{"compound": "rhombohedral Ca8BeAlAg3Au9", "space_group": "No. 160", "method": "ML-LDA", "ΔE_f [eV atom⁻¹]": -0.62}
{"compound": "Pu2CrAu9", "space_group": "P4/mmm", "method": "ML-r²SCAN", "ΔE_f [eV atom⁻¹]": -0.39}